Formula  Symmetry  Theory  Remark  Predicted band gap [eV]
orthorhombic Ba4Er2Cu2O9  Cmmm  ML-DFT-HSE06  4f levels left out  3.0